These calculated values have been blurred a little, so none is exact

According to approximate HSE06 hybrid DFT, the Ti$_{Hf}$–H$_{i}$ pair in hafnium oxide (HfO$_2$) (No. 29) has an association energy (Ti$_{Hf}$′ + H$_{i}^{•}$ ⇌ (Ti$_{Hf}$–H$_{i}$)$^{×}$, energy released on pairing) of 0.44 eV.